Zr4GaAlC2 (P-6m2), (10-10) surface | ML-DFT-r2SCAN | work function: 3.52 eV